Surrogate-model predictions:

1. CuZn(110) on Sr-ended SrSnO3(010) (orthorhombic perovskite structure): ML-r2SCAN+rVV10 (remark: this method failed a lab check) interface separation energy 0.8 J/m2